Calculated results with some random noise added

Calculations on Si on Al's site next to a vacancy of Al in theta-Al2O3 [C2/m] with approximate HSE06 (remark: the host may rearrange around Si_Al–v_Al(0)) yield a binding energy (positive if they attract) (between neutral defects) of 5.97 eV.